Surrogate-model predictions for possibly hypothetical materials.

According to ML-r²SCAN+rVV10, amorphous As12Se37Ga36Te15 (remark: a learned potential made the glass) has a formation energy per atom (E_form) of -0.4 eV/atom.